Please note that all values here are machine-learned estimates of the indicated method's results, not actual calculations or measurements. Some random noise has been added.

With ML-HSE06, the vacancy-dopant cluster binding energy (amount by which the neutral cluster lies below all its isolated neutral parts) for a complex of one vacancy and three Zn and one P on adjoining lattice sites in germanium is 4.2 eV.
Question: For bulk 2H-MoS2 containing Na substituting for Mo and Ta at an interstitial site as nearest neighbours (remark: all defects neutral), what is the pairwise binding energy in ML-HSE06? Answer: 2.5 eV.
The relaxed work of separation that ML-r2SCAN assigns to the Au(111)/fluorite-type NiSi2(110) interface after the addition of Ti at an areal density of 4.9 nm^-2 (remark: not checked against measurements) is 1.8 J/m2.
The entry for one Co atom in place of a host Hf atom and a single Ag interstitial in adjacent positions in the monoclinic HfO2 lattice records the ML-HSE06 binding energy (separated minus paired, all defects neutral) as 5.1 eV.
Method: ML-HSE06; property: neutral-pair binding energy; structure: the first-neighbour pair formed by interstitial vanadium and one Na atom in place of a host Sn atom in SnO2; value: 7.45 eV.
At the ML-HSE06 level, the binding energy (separated minus paired, all defects neutral) for the nearest-neighbour pair of the H_i defect and an interstitial B atom in rutile TiO2 is about 0.0 eV.
[ML-HSE06] The pair binding energy for an interstitial Pt atom and Na at an interstitial site on neighbouring sites in ZrSiO4 (I41/amd) (remark: all defects neutral) is 1.52 eV.
